Mg8PtCd7Sn16P32 (P-4)
functional: ML-HSEsol
ΔH_f: -0.2 eV atom⁻¹

NiMoO4 (I4_1/a, No. 88)
functional: ML-HSE06
ΔH_f: -1.7 eV atom⁻¹

HfTa5Mn4 (P4/mmm, No. 123)
functional: ML-r²SCAN
ΔH_f: 0.0 eV atom⁻¹

BaMg2Al2N4 (Cm)
functional: ML-r²SCAN
ΔH_f: -1.2 eV atom⁻¹

Y2ZrAuN (Pmmm, No. 47)
functional: ML-r²SCAN
ΔH_f: -1.1 eV atom⁻¹

LaYGa2Al2 (P-3m1, No. 164)
functional: ML-r²SCAN
ΔH_f: -0.7 eV atom⁻¹

Ni2Pt6Ga (P4_2/mnm, No. 136)
functional: ML-r²SCAN
ΔH_f: -0.3 eV atom⁻¹

Co2Rh4O9 (P321)
functional: ML-HSE06
ΔH_f: -1.0 eV atom⁻¹

K8La3Ge3Pd4 (P6/mmm, No. 191)
functional: ML-r²SCAN
ΔH_f: -0.4 eV atom⁻¹

K2LiRhCl6 (P-3m1, No. 164)
functional: ML-r2SCAN+rVV10
ΔH_f: -1.7 eV atom⁻¹

Y6Ir2In (Immm, No. 71)
functional: ML-r²SCAN
ΔH_f: -0.7 eV atom⁻¹

TbUIn3SiO11 (P21/c)
functional: ML-r²SCAN
ΔH_f: -2.7 eV atom⁻¹

Ce2Am3Hf3N8 (P-6m2, No. 187)
functional: ML-r²SCAN
ΔH_f: -1.7 eV atom⁻¹

AlZn2Cu2AgAu7 (P4mm, No. 99)
functional: ML-r²SCAN
ΔH_f: -0.2 eV atom⁻¹

LiY2Ni2 (P4/mbm, No. 127)
functional: ML-r²SCAN
ΔH_f: -0.2 eV atom⁻¹

Be2B (Fm-3m, No. 225)
functional: ML-r²SCAN
ΔH_f: 0.1 eV atom⁻¹

PbLa2Si2S2 (R-3m)
functional: ML-r²SCAN
ΔH_f: -1.3 eV atom⁻¹

YScFe2Sn2S2 (C2, No. 5)
functional: ML-r²SCAN
ΔH_f: -0.9 eV atom⁻¹

Zr4NiSi (P4/mcc, No. 124)
functional: ML-r²SCAN
ΔH_f: -0.5 eV atom⁻¹

Ba3MgSe3S (I4/mcm, No. 140)
functional: ML-r2SCAN+rVV10
ΔH_f: -2.2 eV atom⁻¹

MnTeO3 (Pnma)
functional: ML-r2SCAN+U
ΔH_f: -1.5 eV atom⁻¹

Ca2CrNbO6 (I4/mmm, No. 139)
functional: ML-r2SCAN+U
ΔH_f: -3.1 eV atom⁻¹

RbSnPS4 (P21/m)
functional: ML-r²SCAN
ΔH_f: -0.7 eV atom⁻¹

La3Cu2Ag7 (Cmmm, No. 65)
functional: ML-r²SCAN
ΔH_f: -0.2 eV atom⁻¹